Neural-network predictions for possibly hypothetical materials (not simulated directly).

Se$_{\mathrm{Cs}}$ in Cs$_3$OBr in P6$_3$/mmc was studied in ML-r2SCAN+rVV10 with HSE06 band edges (remark: further charges may be stable), where its donor ionization energy (+1/0) equals 1.71 eV.

Within ML-r2SCAN with HSE06 band edges, V$_{\mathrm{Ag}}$ in AgMgCr$_2$O$_8$ in C2/m (remark: further charges may be stable) is found to have a donor ionization energy (+1/0) of 1.27 eV.

Mg on Cu's site in Cu2In2SeS3 in C2 was studied in ML-r2SCAN with HSE06 band edges (remark: further charges may be stable), where its donor ionization energy (+1/0) equals 0.01 eV.

Within ML-r2SCAN with HSE06 band edges, Gd$_{\mathrm{Ba}}$ in Ba$_3$(BO$_3$)As in P6$_3$/mmc (remark: further charges may be stable; 4f levels left out) is found to have a donor ionization energy (+1/0) of 0.11 eV.